orthorhombic TiV2As3 (space group Pmc21, orthorhombic) / ML-r2SCAN+rVV10 / F_vib(1000 K) -331 meV/atom
orthorhombic Bi3AlSe6 (space group Cmc21, orthorhombic) / ML-r2SCAN+rVV10 and r2SCAN / max. longitudinal piezo coefficient d 25.2 pC/N
C2H6PbO6 (space group P21/c) / ML-r2SCAN+U+rVV10 / n-type DOS effective mass 4.1 m_e
tetragonal Ba12Al2B (space group I4/m, tetragonal) / ML-r2SCAN / F_vib(1000 K) -601 meV/atom
Pm-3n V3Si(110) on P43212 Cu2S(102) / ML-r2SCAN+rVV10 with HSE06 band edges (remark: this method failed a lab check) / ΦBp 0.86 eV
La2Ru4CuGe3 (space group P-4m2) / ML-r2SCAN / interband ε2 at 3 eV 13.9
monoclinic PdSnSe3 (space group C2/m, monoclinic) / ML-HSE06 / predicted Eg^SOC 1.43 eV
orthorhombic Ni6PdCu5 (space group Immm, orthorhombic) / ML-r2SCAN / interband ε2 at 0.5 eV 83
monoclinic RbSnBrCl2 (space group P21/m, monoclinic) / ML-r2SCAN / r2SCAN band gap without spin-orbit coupling 3.04 eV
tetragonal Ti2Sc9Pd (space group P4/mmm, tetragonal) / ML-r2SCAN / minimum plasma frequency 1.35 eV
In4Si5 (space group P21/m) / ML-r2SCAN / 33 component of the elastic stiffness tensor in Voigt notation 102 GPa
monoclinic Hf2Mn4Ge3Sb3 (space group C2/c, monoclinic) / ML-r2SCAN / N(EF) 0.464 per eV per atom